Estimates for ideal, clean interfaces

ML-estimated r2SCAN+rVV10 gives a HfZrO4(001) [P2_1] [ferroelectric hafnia (100)]/BaSe3(001) [P-42_1m] junction a work of separation of 0.63 J/m². ML-estimated r2SCAN+rVV10 gives Fm-3m Co2FeAl(111) on F-43m BeTe(110) (remark: this method failed a lab check: work of separation) a work of separation of 1.77 J/m². ML-estimated r2SCAN+rVV10 gives the interface between Ti(0001) and VC(001) (rock salt type) (remark: this method has passed no lab check, and failed one on pairs that react) a work of separation of 4.47 J/m². ML-estimated r2SCAN+rVV10 gives a ThRh3(100) [Pm-3m]/LiOH(001) [P4/nmm] junction (remark: this method failed a lab check: work of separation) a work of separation of 0.61 J/m². ML-estimated r2SCAN+rVV10 predicts that a Sr3Sn2O7(100) [Cmcm]/BaTiO3(010) [Amm2] junction has a work of separation of 0.69 J/m². ML-estimated r2SCAN+rVV10 predicts that a ZrB12(111) [Fm-3m]/Ba2PCl(01-12) [R-3m] junction (remark: this method failed a lab check: work of separation) has a work of separation of 1.05 J/m². ML-estimated r2SCAN+rVV10 predicts that a PdHg(101) [P4/mmm]/HfSiO4(100) [I4_1/amd] junction (remark: this method failed a lab check: work of separation) has a work of separation of 0.58 J/m². ML-estimated r2SCAN+rVV10 predicts that a Ti2C(110) [Fd-3m]/Fe3Al2Si4(010) [Cmcm] junction has a work of separation of 4.31 J/m². ML-estimated r2SCAN+rVV10 predicts that CoAl(110) on VSi-ended V3Si(001) (A15 structure) (remark: this method has passed no lab check, and failed one on pairs that react) has a work of separation of 4.36 J/m². ML-estimated r2SCAN+rVV10 predicts that F-43m InP(110) on I-42d CuGaS2(101) has a work of separation of 0.91 J/m². ML-estimated r2SCAN+rVV10 gives a SrGa4(112) [I4/mmm]/AgScO2(01-12) [R-3m] junction (remark: this method failed a lab check: work of separation) a work of separation of 1.1 J/m². ML-estimated r2SCAN+rVV10 gives a RhSi(100) [P2_13]/RuSi(100) [P2_13] junction (remark: this method failed a lab check: work of separation) a work of separation of 3.66 J/m². ML-estimated r2SCAN+rVV10 gives Pmc21 InGaN2(010) [wurtzite (10-10)] on P63mc ZnO(0001)A a work of separation of 2.44 J/m². ML-estimated r2SCAN+rVV10 gives I4/mmm Pr2O2Te(103) on Fd-3m Ge(110) a work of separation of 0.94 J/m². ML-estimated r2SCAN+rVV10 gives Fm-3m ScB12(111) on R-3m RbLaSe2(0001) (remark: this method failed a lab check: work of separation) a work of separation of 0.51 J/m². ML-estimated r2SCAN+rVV10 gives a NiSi(011) [Pnma]/Ta2Se(001) [P4/nmm] junction a work of separation of 0.71 J/m².